Task: estimate the ML-r²SCAN result for Ti3TaNi12 (space group Im-3m).
Answer: crystal density 9.2 g/cm^3

Q: What does ML-r²SCAN give for suredaite (PbSnS3)?
A: The crystal density is 5.81 g/cm^3.

Q: What does ML-r²SCAN give for triclinic Ca13In2 (space group P-1)?
A: The crystal density is 2.09 g/cm^3.

Q: What does ML-r²SCAN give for orthorhombic Sc5ZnPd6 (space group Immm)?
A: The crystal density is 7.47 g/cm^3.

Task: estimate the ML-r²SCAN result for tetragonal Ba2Ag5Al2 (space group P4/mmm).
Answer: crystal density 6.43 g/cm^3

Task: estimate the ML-r²SCAN result for Sr2HgP2 (space group I4/mmm).
Answer: crystal density 5.09 g/cm^3

Task: estimate the ML-r²SCAN result for ZrZn3Ga4Ni26Pd2 (space group Pm).
Answer: crystal density 9.4 g/cm^3

Task: estimate the ML-r2SCAN+rVV10 result for triclinic Sr16Zr8Te35 (space group P1).
Answer: crystal density 5.37 g/cm^3

Task: estimate the ML-r²SCAN result for monoclinic Ca2Ti7Si3Ni3As13 (space group C2/m).
Answer: crystal density 5.52 g/cm^3

Task: estimate the ML-optB86b-vdW result for orthorhombic La2SmSi2Sn4 (space group Cmce).
Answer: crystal density 6.86 g/cm^3

Task: estimate the ML-r²SCAN result for rhombohedral YBO3 (space group R3m).
Answer: crystal density 3.97 g/cm^3

Task: estimate the ML-r²SCAN result for hexagonal PuMn8Nb3 (space group P63/mmc).
Answer: crystal density 8.70 g/cm^3

Q: What does ML-r²SCAN give for Ba2NPt4Ga3 (space group P-4m2)?
A: The crystal density is 10.7 g/cm^3.

Q: What does ML-GGA-PBEsol give for orthorhombic Ti6RuHfO (space group Pmn21)?
A: The crystal density is 7.15 g/cm^3.

Q: What does ML-r2SCAN+rVV10 give for tetragonal ZnBBi (space group P-4m2)?
A: The crystal density is 8.48 g/cm^3.

Q: What does ML-r2SCAN+U give for trigonal AgCdCrF6 (space group P-31c)?
A: The crystal density is 4.86 g/cm^3.